Estimates, from a fitted model

The room-temperature ML-estimated high-frequency permittivity of Eu3Si6N11 comes to 4.8.